Estimates for ideal, clean interfaces

Calculations on the α-MoB-structured WB(110)/Cd(0001) interface with estimated r²SCAN+rVV10 (remark: this method has passed no lab check, and failed one on pairs that react) yield a work of separation of 1.72 J/m².

Calculations on Pnma TlF3(101) on R-3m RbTmO2(10-14) with estimated r²SCAN+rVV10 yield a work of separation of 1.51 J/m².